Estimates for ideal, clean interfaces

rhombohedral RbSmO$_2$(10$\bar{1}$4)/cubic ScPtSb(110) interface; ML-predicted r2SCAN+rVV10; work of interfacial separation 0.99 J m⁻²
Fm-3m TiN(100) on I4/mmm Pa(101); ML-predicted r2SCAN+rVV10; work of interfacial separation 3.13 J m⁻²
P42/mnm MgF2(110) on F-43m TbNiSb(100); ML-predicted r2SCAN+rVV10; work of interfacial separation 0.95 J m⁻²
Ti(0001) on Nb-ended NbB2(0001) (aluminium diboride structure); ML-predicted r2SCAN+rVV10 (remark: this method has passed no lab check, and failed one on pairs that react); work of separation (WoS) 4.87 J m⁻²